# Predictions of a model fitted to DFT for materials that may not exist

Calculations on monoclinic Mn₂AuN in P2₁/m, No. 11 with ML-r²SCAN yield a ΔH_f of -0.44 eV atom⁻¹.
Calculations on tetragonal ZnIn₂Mo₃O₁₃ in I4/mmm, No. 139 with ML-r2SCAN+rVV10 yield an incompressibility of 103 GPa.
With ML-r²SCAN, we obtain for K2HfF6 in P42/mnm an ε(0) of 5.72.
Calculations on non-crystalline Sc₂O₃/La₂O₃-doped SiO₂ (9.5 mol% Sc₂O₃ and 2.2 mol% La₂O₃) with ML-HSE06 (remark: a learned potential made the glass) yield a predicted band gap including tail states of 5.81 eV.
Calculations on Zn15Pb2Ga13Si2As32 in P-4 with ML-HSE06 yield a ΔH_f of -0.30 eV atom⁻¹.
With ML-r²SCAN, we obtain for SrZnSnS4 in Ama2 an electronic dielectric constant of 5.04.
Calculations on a V₃Pd/BeTe(110) Schottky junction with ML-r2SCAN with HSE06 band edges (remark: this method failed a lab check) yield a Schottky barrier height for electrons of 1.60 eV.
Calculations on monoclinic LaCrSe₃ in P2₁/c, No. 14 with ML-r2SCAN+D4 yield an incompressibility of 67 GPa.
With ML-LDA, we obtain for monoclinic LiLaScTaO₆ in Pc, No. 7 a ΔH_f of -3.45 eV atom⁻¹.
With ML-r2SCAN+rVV10, we obtain for a (010) slab of orthorhombic K₂SnBi in Pbcm, No. 57 a surface energy per unit area of 0.30 J/m2.
With ML-r2SCAN+U, we obtain for rhombohedral In₂CrVO₆ in R3, No. 146 a CBM effective mass of 2.51 m_e.
With ML-r²SCAN, we obtain for LiIn3P2S2 in Fmm2 a CBM effective mass of 0.172 m_e.
Calculations on double-layer AlSiSe₃ with ML-r2SCAN+rVV10 (remark: this method failed a lab check) yield a work of separation of 0.246 J/m2.
Calculations on triclinic Fr₂YAgF₆ in P1, No. 1 with ML-r²SCAN yield a predicted E_g of 3.60 eV.
Calculations on an Yb/c-BN(001) Schottky junction with ML-r2SCAN with HSE06 band edges (remark: this method failed a lab check) yield a Schottky barrier height for electrons of 3.42 eV.
With ML-r2SCAN with HSE06 band edges, we obtain for a Li dopant on a Cd site in rhombohedral ordered Cd₀.₈Zn₀.₂S in R3m, No. 160 (at the chemical potential limit most favorable to the defect) (remark: further charges may be stable) a formation energy with the Fermi level at midgap of 0.23 eV.
With ML-r²SCAN, we obtain for orthorhombic SrCu₃Sb₂ in Imma, No. 74 an incompressibility of 66 GPa.
Calculations on trigonal Ba₃Ga₃NbGe₂O₁₄ in P321, No. 150 with ML-r2SCANh (remark: without LO-TO splitting) yield a highest phonon wavenumber at q = 0 (without LO–TO splitting) of 853 cm-1.
Calculations on a-Mg₀.₈Lu₀.₂O₁.₁ deposited on 1L WSe₂ with ML-r2SCAN with hybrid band edges (remark: a learned potential made the glass; this method failed a lab check) yield an electron barrier height of 2.40 eV.
Calculations on the InAs₁₋ₓPₓ (x = 0.875)–In₀.₁₈₇₅Ga₀.₈₁₂₅As₀.₅₆₂₅P₀.₄₃₇₅ heterointerface grown on Zn₀.₁₂₅Mg₀.₈₇₅Se(110) with ML-HSE06 + SOC (remark: this method failed a lab check) yield a conduction band lineup (In₀.₁₈₇₅Ga₀.₈₁₂₅As₀.₅₆₂₅P₀.₄₃₇₅ measured from InAs₀.₁₂₅P₀.₈₇₅) of -0.09 eV.
Calculations on non-crystalline Se₇₆Sn₁₄Ge₁₀ with ML-r2SCAN+rVV10 (remark: a learned potential made the glass) yield a mass density ρ_m of 4.52 g/cm3.
Calculations on orthorhombic Ti₆Zn₁₇Cu₁₉Au₂ in Fmmm, No. 69 with ML-r²SCAN yield a G-modulus of 54 GPa.
Calculations on amorphous Si61La26Sc13 oxynitride with 23% N with an ML model of a learned potential yield a ρ_mass of 3.90 g/cm3.
Calculations on a neutral vacancy on the O sublattice in cubic Sr₂Pt₂O₇ in Fd-3m, No. 227 (O-rich limit) with ML-r²SCAN yield a formation energy E_f of 0.80 eV.
Calculations on the 1L Bi₂Te₃/CuZn(110) interface with ML-r2SCAN+rVV10 with HSE06 band edges (remark: this method failed a lab check) yield a Schottky barrier height for electrons of -0.78 eV.
Calculations on tetragonal Ca₇V₆Ga₂B₂C in I4/mmm, No. 139 with ML-r²SCAN yield a plasma energy ħω_p of 1.81 eV.
Calculations on the SnSc–a-Al₂O₃ interface with ML-r²SCAN (remark: a learned potential made the glass; this method failed a lab check) yield an effective work function of 3.58 eV.
Calculations on triclinic Mg₁₁Zn(NO₃)₂(OH)₁₄F₈ in P1, No. 1 with ML-HSE06 yield a predicted E_g of 4.68 eV.
With ML-r²SCAN, we obtain for a (100) slab of tetragonal PbTe₃ in P4/nmm, No. 129 a workfunction of 4.72 eV.
Calculations on Na3VO3S in R3c with ML-r²SCAN yield an electronic dielectric constant of 3.05.
With ML-r²SCAN, we obtain for tetragonal Sr₂CuPdO₄ in P4/mmm, No. 123 a G-modulus of 58 GPa.
With ML-PBEsol+U, we obtain for orthorhombic Ba₃Mn₂O₇ in Fmmm, No. 69 (remark: without LO-TO splitting) a highest phonon wavenumber at q = 0 (without LO–TO splitting) of 645 cm-1.